monolayer PtS2 on NbC(100)
functional: ML-r²SCAN+rVV10
unrelaxed interfacial cleavage energy: 1.12 J m-2